Neural-network predictions for materials that may not exist (not simulated directly):

With ML-r2SCAN+U, we obtain for KMgNiIrO6 (P312) a hole mass (in the ab plane) of 6.3 m_e.
Calculations on C7H4CuB4Te3 (P-1) with ML-r2SCAN+rVV10 yield an estimated least direct gap of 0.67 eV.
Calculations on CaLa2HfO6 (R3) with ML-r2SCAN yield a hole mass (in the ab plane) of 3.3 m_e.
With ML-r2SCAN+rVV10, we obtain for Ba3Pd4Si2 (C2/m) a Young's modulus of 45.3 GPa.
With ML-r2SCAN+U, we obtain for KRbCo2O4 (P-1) a strongest infrared line of 615 cm-1.
Calculations on RuGa2C2 (P-3m1) with ML-PBEsol yield a net magnetic moment of 0.000 μB/atom.
Calculations on Si3Pd4Zn4 (Immm) with ML-r2SCAN yield a vibrational free energy (100 K) of 26.8 meV/atom.
With ML-r2SCAN+rVV10, we obtain for CaY6ZrON7 (P4/mmm) a Young's modulus of 325 GPa.
Calculations on BaTa2S6 (C2/m) with ML-r2SCAN+rVV10 yield a Debye temperature of 204 K.
Calculations on C9H11NO5 (P21) with ML-r2SCAN+rVV10 yield a highest longitudinal phonon frequency at gamma of 3495 cm-1.
Calculations on BaNpSe3O9 (Pnma) with ML-r2SCAN yield a Young's modulus of 59 GPa.
Calculations on tin ditelluride (SnTe2) (Fdd2) with ML-HSE06 yield an estimated least direct gap with spin-orbit coupling of 1.28 eV.
With ML-r2SCAN, we obtain for Al2CrCo3Bi2S12 (P21/m) an elastic constant (C66) of 35.5 GPa.
With ML-r2SCAN, we obtain for TaAgPdPt (Pmmn) a rms Fermi velocity of 4.85 ×10⁵ m/s.
Calculations on Ba4Mg3Cu4Si9 (Pmm2) with ML-r2SCAN yield an interband ε2 (1.25 eV) of 14.1.
Calculations on FrNa2K3F6 (C2/m) with ML-r2SCAN yield an electron density of states mass of 0.50 m_e.